At the ML-r²SCAN level, Mn₃Cr₃S₈ (R-3m, no. 166) shows a ΔH_f of -1.07 eV per atom.
According to ML-r²SCAN, Na₂Ca₄Ge₈O₂₁ (P-1, no. 2) has a predicted band gap E_g of 3.79 eV.
At the ML-r2SCAN+rVV10 level, 4H SiC (10-10) with a RbCl (100) (Fm-3m) overlayer (remark: this method failed a lab check) shows a work of separation per unit area of 0.54 J m-2.
At the ML-r2SCAN+rVV10 level, CsAgThO₃ (Cmcm, no. 63) (for T = 300 K) shows a lattice thermal conductivity κ_l in the absence of isotopic disorder of 2.93 W/m·K.
According to ML-r²SCAN, NiPd₂Zn₃Al₃ (I4/m, no. 87) has a plasma frequency of 6.01 eV.
According to an ML model of the study of adsorption in HSE06+D4 (starting from r2SCAN's structures), the (100) surface of Be₂GeON₂ (P-4m2, no. 115) has an OH adsorption energy (HSE06+D4) of 0.16 eV.
At the ML-r²SCAN level, VCu₅Au₆ (P6₃mc, no. 186) shows a ΔH_f of -0.02 eV per atom.
At the ML-r2SCAN+rVV10 level, the (011) surface of Fr₂Cs₂CI₃ (P-1, no. 2) shows a surface energy of 0.19 J m-2.